- Ag2ZnTiSe2S2 in Pmn21, no. 31, (010) surface plane: ML-DFT (r2SCAN) ionisation energy 5.90 eV
- Fm-3m iridium(111) deposited on P-4m2 CdZnTe2(100) [zincblende (110)], coincidence cell 3: ML-r2SCAN+rVV10 (remark: this method failed a lab check) W_sep 1.82 J/m2
- Sc4SnRu in P31: ML-r2SCAN, quasi-harmonic to first order direction-averaged linear expansion coefficient α_L(300 K) computed with the r2SCAN functional 10.2 ppm/K
- La2NiCu10 in I4/mmm: ML-DFT (r2SCAN) bulk resistivity at room temperature 24.7 μΩ·cm
- gallium nitride covered by amorphous B0.7Nd0.3O1.09N0.27: ML-r2SCAN with hybrid band edges (remark: a learned potential made the glass; this method failed a lab check; 4f levels left out) conduction band offset (B0.7Nd0.3O1.09N0.27 minus GaN) 2.86 eV
- β-Al0.5Ga1.5O3/β-Al1.25In0.5Ga0.25O3 heterojunction, (−201) orientation, at the in-plane lattice constant of β-AlGaO3: an ML model of a dielectric-dependent hybrid with spin–orbit coupling (remark: this method failed a lab check) hole barrier from β-Al0.5Ga1.5O3 into β-Al1.25In0.5Ga0.25O3 -0.22 eV
- SrGeAs2 in I-42d, no. 122, point defect H_i: ML-hybrid DFT (HSE06) (remark: further charges may be stable) (+/0) level relative to the valence band maximum 0.38 eV
- NbMoO4 in P21, no. 4, (101) surface plane: an ML model of the study of adsorption in HSE06+D4 (starting from r2SCAN+rVV10's structures) ΔE_H* (HSE06+D4) -0.41 eV
- R-3c titanium(III) oxide (01-12)/Cmce BaSiN2(010): ML-r2SCAN+rVV10 with HSE06 band edges (remark: this method failed a lab check) n-type barrier height 3.11 eV
- P43212 silica(001) deposited on P-3m1 hafnium disulfide (0001): ML-r2SCAN+rVV10 with HSE06 band edges hole barrier from SiO2 into HfS2 -2.72 eV
- P63/mmc hafnium(10-11) deposited on R-3 zinc silicate (21-31): ML-r2SCAN+rVV10 (remark: this method failed a lab check) W_sep 3.27 J/m2
- La5TeIn2 in Pbam: ML-DFT (r2SCAN) plasma energy 1.71 eV
- R-3m antimony telluride (0001) deposited on I41/amd dimolybdenum nitride (001): ML-r2SCAN+rVV10 (remark: this method failed a lab check) W_sep 1.42 J/m2
- AgFeO2 in R-3m, no. 166, point defect Pt_Fe: an ML model of the study of a defect (r2SCAN+rVV10, against HSE06's band edges) (remark: further charges may be stable) E_form (mid-gap Fermi level, growth conditions favoring the defect) 1.12 eV
- W4Zn2O in C2/m, no. 12, (20-3) surface plane: ML-DFT (r2SCAN) electron work function 4.58 eV
- Zn0.56Si0.21La0.13Ge0.1O1.375 glass: ML-r2SCAN+rVV10 (remark: a learned potential made the glass) energy of formation ΔE_f -2.30 eV/atom
- Y0.5Bi0.5Sc0.75Lu0.25O3/SrHf0.5Sn0.5O3 heterojunction, (001) orientation, at the in-plane lattice constant of SrZr0.75Sn0.25O3: an ML model of a dielectric-dependent hybrid with spin–orbit coupling (remark: this method failed a lab check) hole barrier from Y0.5Bi0.5Sc0.75Lu0.25O3 into SrHf0.5Sn0.5O3 1.38 eV
- ZnTaW6Ag in P-31m, no. 162: ML-DFT (r2SCAN) bulk modulus K 228 GPa
- Al0.73Si0.21Sc0.06O1.605 glass: an ML model of a learned potential specific mass 2.81 g/cm^3
- Al0.56Pb0.36Nb0.08O1.4 glass: ML-DFT (r2SCAN) (remark: a learned potential made the glass) static dielectric constant 14.0
- Hf43Se57 glass: ML-r2SCAN+rVV10 (remark: a learned potential made the glass) gravimetric density 9.37 g/cm^3
- amorphous alumina–Lu3Tc interface: ML-DFT (r2SCAN) (remark: a learned potential made the glass; this method failed a lab check) Φ_m,eff 3.37 eV
- P3121 selenium(10-10) deposited on Immm RbSe(011): ML-r2SCAN+rVV10 with HSE06 band edges hole barrier from Se into RbSe -0.66 eV
- V3Rh/cadmium selenide (0001): ML-r2SCAN with HSE06 band edges (remark: this method failed a lab check) n-type barrier height -0.46 eV